Estimated by a model fitted to DFT

polar orthorhombic HfO2, S(i) migration, neutral / estimated r2SCAN meta-GGA / migration barrier: 0.92 eV
zincblende SiC, Be-Te pair (Be(Si)–Te(C)) / ML-predicted HSE06 hybrid DFT / binding energy of the complex for Be(Si)′′ + Te(C)^{••} ⇌ (Be(Si)-Te(C))^{×} (> 0 is attractive): 3.3 eV
zincblende AlAs, Zr(i) migration, neutral / ML-r2SCAN meta-GGA / migration barrier: 1.89 eV
orthorhombic Si2N2O, C(i) migration, -2 charge state / ML-estimated r2SCAN meta-GGA / migration barrier: 1.92 eV
diamond cubic Si, Cu-Li pair (Cu(i)–Li(i)) / ML-estimated HSE06 hybrid DFT / binding energy of the complex for Cu(i)^{×} + Li(i)^{•} + e⁻ ⇌ (Cu(i)-Li(i))^{×} (> 0 is attractive): 0.41 eV
2H-WS2, Ge-Mg pair (Ge(W)–Mg(W)) / ML-HSE06 hybrid DFT (remark: shallow levels aren't counted) / transition level ε(−/2−) measured from the VBM: 0.52 eV
beta-Si3N4, Sb-Ti pair (Sb(Si)–Ti(Si)) / ML-HSE06 hybrid DFT / binding energy of the complex for neutral defects (> 0 is attractive): 1.35 eV
monoclinic ZrO2, S-C pair (S(O)–C(i)) / ML-estimated HSE06 hybrid DFT / binding energy of the complex for Fermi level in the middle of the gap (> 0 is attractive): 0.73 eV
wurtzite GaN, Ag-Na pair (Ag(Ga)–Na(i)) / surrogate HSE06 hybrid DFT / binding energy of the complex for Ag(Ga)′′ + Na(i)^{•} ⇌ (Ag(Ga)-Na(i))′ (> 0 is attractive): 1.38 eV
InGaZnO4 (space group P2/m), As on In's site next to interstitial Fe, an ordered alloy / estimated HSE06 hybrid DFT / binding energy of the complex for As(In)^{×} + Fe(i)^{×} ⇌ (As(In)-Fe(i))^{×} (> 0 is attractive): 0.73 eV
α-Al2O3 (space group No. 167), Fe-Zr pair (Fe(Al)–Zr(Al)) / surrogate HSE06 hybrid DFT / binding energy of the complex for Fe(Al)′ + Zr(Al)′ ⇌ (Fe(Al)-Zr(Al))′′ (> 0 is attractive): 0.97 eV
monoclinic ZrHfO4 (space group No. 7), Se-Sr pair (Se(O)–Sr(Hf)), ordered mixed crystal / ML-predicted HSE06 hybrid DFT / binding energy of the complex for Se(O)^{••} + Sr(Hf)′′ ⇌ (Se(O)-Sr(Hf))^{×} (> 0 is attractive): 1.27 eV
wurtzite AlN, Y-Zn pair (Y(Al)–Zn(Al)) / ML-HSE06 hybrid DFT / binding energy of the complex for Y(Al)^{×} + Zn(Al)^{•} ⇌ (Y(Al)-Zn(Al))^{•} (> 0 is attractive): 0.23 eV